Estimates, from a fitted model

Columns: ML-estimated bulk modulus [GPa]; ML-estimated shear modulus [GPa]; ML-estimated heat of formation [eV/atom]
Sr2HfO4 is 129, 72, -3.5
HfMgH6 is 72, 51, -0.26
CaK4SO6 is 42.4, 19.9, -2.3
BaNiGe2O6 is 86, 43.1, -2.2
Co3GeB5F11 is 45.6, 23.0, -2.2
Na1.96K0.04HfF6 is 40.7, 22.7, -3.7
Sb4S3 is 35.1, 18.4, -0.21
BaYSi4P7 is 65, 40.9, -0.67
AgSClO3 is 24.1, 8.7, -1.1
Sr2CCl2O3 is 45.1, 20.3, -2.6
Fe0.7Mg1.3GeO4 is 138, 61, -2.3
Er2Ge4N6C is 120, 72, -0.67
Ca0.09Tb0.91MnO3 is 173, 74, -3.0
Sn(V3S4)2 is 92, 49.4, -1.1
Li3GaH6 is 23.9, 21.3, -0.22
ErLiSe2 is 45.1, 28.3, -1.9
B7H4Te3 is 18.2, 11.1, -0.02
EuCeI4 is 20.8, 9.7, -1.8
Be12Pd is 127, 113, -0.14
CdTa3 is 171, 63, 0.06
Y2SeO6 is 141, 59, -2.7
Nb2C is 236, 111, -0.60
Yb0.99Ca0.01H2 is 49.0, 31.4, -0.67
SiGeS3 is 20.0, 14.0, -0.60
Na2MoS4 is 21.5, 9.3, -0.9
In0.84Sn0.16 is 41.8, 6.7, -0.04
RbYbFe4P4 is 68, 48.4, -0.73
Li3Ta5O14 is 133, 67, -3.0
Li3Ho2IO4 is 74, 41.0, -2.9
CeLi2In is 38.0, 20.4, -0.32
Cu0.04PdTe1.8Ge0.2 is 63, 22.3, -0.30
YMgNi4 is 128, 57, -0.38